CaSn(SO4)3 in R3c by ML-r2SCAN => reflectance R (hν < E_g) 0.0476